Values estimated by a neural network for materials that may not exist:

We ran ML-r2SCAN+rVV10 on Ru (0001) deposited on V2O5 (001) (remark: this method failed a lab check) and found that its work of separation is 1.36 J/m². When orthorhombic Au2VSb (Pmma, no. 51) is calculated with ML-r2SCAN+rVV10, the predicted band gap is 0.00 eV. We ran ML-r2SCAN+rVV10 on a (1 1 6)-oriented surface of tetragonal CuGa2AsTe2 (I-4m2, no. 119) (from the bulk band edges) and found that its ionization energy is 4.68 eV. We ran ML-DFT (r2SCAN) on CaZr2 (P63/mmc) and found that its phonon-limited resistivity at 300 K is 92 μΩ cm. We ran ML-r2SCAN+rVV10 on a (1 0 1)-oriented surface of tetragonal LiKCuSiS4 (I-4, no. 82) and found that its surface energy is 0.45 J/m2. We ran ML-DFT (r2SCAN) on tetragonal InPtGe2Ga (I4mm, no. 107) and found that its plasma frequency is 5.56 eV. We ran ML-r2SCAN+rVV10 with HSE06 band edges on Os (0001) deposited on β-gallia-structured Ga2O3 (100) and found that its electron barrier is 0.62 eV. We ran ML-DFT (r2SCAN) on a neutral Li vacancy in rhombohedral Li4TaNb3O12 (R3, no. 146) (in the lithium-rich limit) and found that its formation energy is 5.56 eV. When a Ge dopant on a P site in monoclinic Ba3SnP3 (P21/c, no. 14) is calculated with ML-hybrid DFT (HSE06) (remark: further charges may be stable), the transition level above valence band (+1/0) is 0.09 eV. We ran ML-DFT (r2SCAN) on a (01-12)-oriented surface of trigonal CsTh2TeSe2 (P-3m1, no. 164) and found that its surface energy is 0.41 J/m2. We ran ML-DFT (r2SCAN) on tetragonal In8Ga (I4/mmm, no. 139) and found that its plasma frequency is 9.00 eV. We ran ML-DFT (r2SCAN) on amorphous Zr87Al9C4 oxynitride with 26% N (remark: a learned potential made the glass) and found that its static dielectric constant is 25.4. When tetragonal Ba2ZnTeO6 (I4/mmm, no. 139) (at 300 kelvin) is calculated with ML-DFT (r2SCAN), the isotopically pure lattice thermal conductivity is 3.5 W/(m K). When monoclinic C12H8Cl2N2Pb (C2/c, no. 15) is calculated with ML-r2SCAN+rVV10, the formation energy is -0.11 eV/atom. We ran ML-r2SCAN+rVV10 on melt-quenched amorphous Si0.8La0.15Zr0.05OxNy (N/(N+O) = 0.44) (remark: a learned potential made the glass) and found that its formation energy is -2.23 eV/atom. We ran an ML model of the study of a defect (r2SCAN+rVV10, against HSE06's band edges, with one trapped carrier's self-interaction removed) on a Mg dopant on an Al site in tetragonal cadmium aluminum selenide (I-4, no. 82) (remark: further charges may be stable) and found that its defect's formation energy in mid-gap, under the growth that favours it is 0.45 eV. When triclinic SrH22C24I2N4 (P-1, no. 2) is calculated with ML-r2SCAN+rVV10, the hole mass is 4.1 m_e. When tetragonal TiV2Al4 (I4/mmm, no. 139) is calculated with ML-DFT (r2SCAN), the predicted band gap is 0.00 eV. When 1L-HfSe2 in contact with In (001) is calculated with ML-r2SCAN+rVV10 with HSE06 band edges (remark: this method failed a lab check), the electron barrier is 0.21 eV. We ran ML-DFT (r2SCAN) on rhombohedral LiMgPd2VC2O3 (R3m, no. 160) and found that its formation energy is -1.32 eV/atom. We ran ML-r2SCAN with HSE06 band edges on an O vacancy in trigonal Ba2MgTeO6 (P-3m1, no. 164) (at the allowed chemical potentials that minimize its formation energy) (remark: further charges may be stable) and found that its formation energy with Fermi level in mid gap is 1.33 eV. When the (11-20) surface of DyGaO3 (P63cm) is calculated with ML-DFT (r2SCAN) (remark: 4f levels left out), the ionization energy is 6.17 eV. When tetragonal W17GeSi36 (P4/mmm, no. 123) is calculated with ML-DFT (r2SCAN), the shear modulus is 198 GPa. We ran ML-r2SCAN+D3 on melt-quenched amorphous As17Ga15Se23Si16Te29 (remark: a learned potential made the glass) and found that its formation energy is -0.18 eV/atom.